Surrogate-model predictions

{"compound": "SiTe2(0001) on a Si(111) substrate", "method": "ML-predicted r2SCAN+rVV10", "remark": "this method failed a lab check: work of separation", "interface separation energy [J/m2]": 1.7}
{"compound": "Nb2GaC(0001) on a NdMg2(111) substrate", "method": "ML-predicted r2SCAN+rVV10", "interface separation energy [J/m2]": 3.1}
{"compound": "AlP(100) on an Y3TaO7(010) substrate", "method": "ML-predicted r2SCAN+rVV10", "interface separation energy [J/m2]": 1.6}
{"compound": "P-3m1 BaMg2As2(0001) on P-6m2 InSe(0001)", "method": "ML-predicted r2SCAN+rVV10", "interface separation energy [J/m2]": 0.3}
{"compound": "Li(110) on WB(112) (α-MoB structure)", "method": "ML-predicted r2SCAN+rVV10", "remark": "this method has passed no lab check, and failed one on pairs that react", "work of interfacial separation per unit area [J/m2]": 2.4}
{"compound": "CaHI(001) on a Ba2ZrO4(001) substrate", "method": "ML-predicted r2SCAN+rVV10", "interface separation energy [J/m2]": 0.3}
{"compound": "NbIr(110) on a LaZn5(10-10) substrate", "method": "ML-predicted r2SCAN+rVV10", "interface separation energy [J/m2]": 3.5}
{"compound": "Al(111) on a CuGaS2(101) substrate", "method": "ML-predicted r2SCAN+rVV10", "remark": "this method failed a lab check: work of separation", "interface separation energy [J/m2]": 0.9}